* Rh3In3ScSrBa3 in R-3m, (10-11) slab: ML-DFT (r2SCAN) surface formation energy 0.51 J m-2
* Rh6YLaB4 in Pmmm, (0 0 1) slab: ML-DFT (r2SCAN) surface formation energy 1.96 J m-2
* SiAl2 in Pnnm, (1 0 1) slab: ML-DFT-PBEsol surface formation energy 0.97 J m-2
* ZrCrSi2 in Pbam, (201) surface: ML-DFT (r2SCAN) surface formation energy 1.89 J m-2